These calculated values have been blurred a little, so none is exact

{"formula": "alpha-quartz GeO2", "sg": "P3121", "case": "substitutional F on the O site next to one Hf atom in place of a host Ge atom", "xc": "approximate HSE06", "remark": "F_O–Hf_Ge(-1) has rearranged away from the named sites", "binding energy when E_F lies at the conduction band's bottom [eV]": 0.88}
{"formula": "ferroelectric orthorhombic HfO2", "case": "Al on Hf's site next to Al on Hf's site", "xc": "approximate HSE06", "remark": "the host may rearrange around Al_Hf–Al_Hf(0)", "binding energy (positive if they attract) (Al_Hf(0) + Al_Hf(0) → Al_Hf–Al_Hf(0)) [eV]": 1.66}
{"formula": "wurtzite AlN", "case": "Ga_Al substitution next to a Zr_Al substitution", "xc": "approximate HSE06", "complex binding energy, Ga_Al(0) + Zr_Al(0) → Ga_Al–Zr_Al(0) [eV]": -0.11}
{"formula": "diamond cubic Si", "sg": "Fd-3m", "case": "nearest-neighbour pair of substitutional As on the Si site and the Ni interstitial", "xc": "approximate HSE06", "binding energy when E_F lies at mid-gap [eV]": -0.17}